According to ML-HSE06+SOC, the InP/Hg<sub>0.0625</sub>Cd<sub>0.9375</sub>S<sub>0.8125</sub>Se<sub>0.0625</sub>Te<sub>0.125</sub> heterojunction on a (001) GaSb substrate (remark: this method failed a lab check) has a conduction band discontinuity ΔE<sub>c</sub> (positive if higher in the second layer) of -0.09 eV.
According to ML-r2SCAN, ZrSi2 on CdSe(10-10) has an interface energy of -0.33 J/m².
According to ML-r²SCAN+rVV10, triclinic HfZrO<sub>4</sub>(101) [baddeleyite (-101)]/HfW<sub>2</sub>(111) (remark: this method failed a lab check) has an interface separation energy of 3.03 J/m².
According to ML-r²SCAN+rVV10 with HSE06 band edges, the CuAu(101)/NaF(001) interface has a Schottky barrier to the conduction band of 4.44 eV.
At the ML-r²SCAN with HSE06's shift level, amorphous Zr65Si14Sr13Hf8 oxynitride with 32% N (remark: a learned potential made the glass; this method failed a lab check) shows a predicted Tauc bandgap E<sub>g</sub> of 3.56 eV.
At the ML-r²SCAN+rVV10 with HSE06 band edges level, R-3m KPrO2(10-14) on Fd-3m Si(111) (remark: 4f levels left out) shows a valence band discontinuity ΔE<sub>v</sub> (positive if higher in the film) of -2.74 eV.
According to ML-r²SCAN+rVV10, a-Al<sub>2</sub>O<sub>3</sub>-TiO<sub>2</sub>-Y<sub>2</sub>O<sub>3</sub> (40.8 mol% Al<sub>2</sub>O<sub>3</sub> and 13.1 mol% Y<sub>2</sub>O<sub>3</sub>, balance TiO<sub>2</sub>) (remark: a learned potential made the glass) has a Young modulus of 135 GPa.
According to ML-r²SCAN+rVV10, 1L PtTe<sub>2</sub> supported on VS<sub>2</sub> has an unrelaxed work of adhesion of 0.34 J/m².
According to ML-r²SCAN+D3, a-As<sub>16</sub>S<sub>5</sub>Se<sub>23</sub>Te<sub>56</sub> (remark: a learned potential made the glass) has a predicted electronic gap not counting tail states of 1.05 eV.
According to ML-r²SCAN+rVV10, a-HfO<sub>2</sub>-Al<sub>2</sub>O<sub>3</sub>-ZrO<sub>2</sub>-SiO<sub>2</sub> (22.7 mol% ZrO<sub>2</sub>, 13.6 mol% Al<sub>2</sub>O<sub>3</sub> and 11.4 mol% SiO<sub>2</sub>, balance HfO<sub>2</sub>) (remark: a learned potential made the glass) has a Young modulus of 139 GPa.
At the ML-r²SCAN+D3 level, a-Ge<sub>4</sub>Sb<sub>10</sub>Se<sub>73</sub>Te<sub>13</sub> (remark: a learned potential made the glass) shows a formation energy of 0.01 eV atom⁻¹.
At the ML-r2SCAN level, Ba9Sr6Ca2Cd3Cl20F20 (P21/m) shows a conduction-band effective mass of 0.73 m0.